Surrogate-model predictions

We ran estimated HSE06 hybrid DFT on the Cl(S)-O(i) associate in 2H-molybdenum disulfide (P63/mmc) (remark: shallow levels aren't counted) and found that its (+/0) defect level above the top of the valence band is 0.92 eV.